Surrogate-model predictions

| crystal | space group | case | method | remark | result |
|---|---|---|---|---|---|
| BN | F-43m | complex of Cd occupying one B site and the Co interstitial at nearest-neighbour separation | ML-estimated HSE06 | - | binding energy (attraction positive) for Cd_B(-1) + Co_i(-1) → Cd_B–Co_i(-2) 0.37 eV |
| wurtzite AlN | - | nearest-neighbour configuration of Si at a site normally held by N and a single Zn atom replacing Al | ML-HSE06 | shallow levels aren't counted | transition level above valence band (+2/+1) 1.8 eV |
| rutile SnO2 | - | nearest-neighbor pair of interstitial Na and Y replacing a Sn atom | estimated HSE06 | - | fixed-charge binding energy for Y_Sn(0) + Na_i(+1) → Y_Sn–Na_i(+1) 0.29 eV |
| α-CaF2 | - | complex of a C_F substitution and Na in place of one Ca atom | ML-HSE06 | shallow levels aren't counted | thermodynamic -1/-2 level above the valence band 5.87 eV |
| rock-salt TiN | - | Cl_N with a neighbouring V_N | ML-estimated r2SCAN | - | migration enthalpy 3.59 eV |
| 4H-SiC | - | Re_Si substitution next to titanium on the silicon site | ML-estimated HSE06 | - | binding energy (positive if they attract) (Re_Si(-2) + Ti_Si(0) → Re_Si–Ti_Si(-2)) 0.44 eV |
| germanium | - | Y(Ge) diffusing via V(Ge) with charge 0 | ML-estimated HSE06 | - | diffusion barrier 1.86 eV |
| hexagonal La2O3 | - | substitutional Ta on the La site in the first coordination shell of interstitial H | surrogate HSE06 | - | fixed-charge binding energy for Ta_La(0) + H_i(-1) → Ta_La–H_i(-1) 0.28 eV |
| ferroelectric orthorhombic HfO2 | - | one Si atom in place of a host Hf atom and Cd occupying one Hf site side by side | surrogate HSE06 | shallow levels aren't counted | thermodynamic -1/-2 level above the valence band 1.41 eV |
| tetragonal ZrO2 | - | -5 state of Zr-site Ga with an adjacent Zr vacancy | ML-r2SCAN | - | hopping barrier for long-range diffusion 2.76 eV |
| cubic In2O3 | - | Cl_O-K_In pair | ML-HSE06 | shallow levels aren't counted | +2/+1 charge-state transition energy above the VBM 0.18 eV |
| zinc-blende GaP | - | O on P's site next to Re on Ga's site | ML-predicted HSE06 | shallow levels aren't counted | +2/+1 ionization level above the VBM 0.26 eV |
| Si2N2O | Cmc21 | empty O lattice site as a nearest neighbour of the Hf_Si substitutional defect | ML-HSE06 | shallow levels aren't counted | location of ε(0/-1) above the valence band edge 4.96 eV |
| cubic Sc2O3 | Ia-3 | P on Sc's site next to Si on O's site | estimated HSE06 | - | binding energy of the complex formed via P_Sc(+2) + Si_O(-2) → P_Sc–Si_O(0) 3.88 eV |
| wurtzite GaN | - | nearest-neighbor pair of interstitial nitrogen and a F_i interstitial | ML-predicted HSE06 | shallow levels aren't counted | transition level above valence band (+2/+1) 0.94 eV |
| zinc-blende GaAs | - | yttrium on the gallium site beside oxygen replacing an arsenic atom | ML-HSE06 | - | energy released by the reaction O_As(+1) + Y_Ga(0) → O_As–Y_Ga(+1) 0.97 eV |